According to ML-HSE06 hybrid DFT, a (20-1)-oriented surface of monoclinic GaNaO8S2 (C2/m) (from the bulk band edges) has a VBM depth below vacuum of 9.67 eV.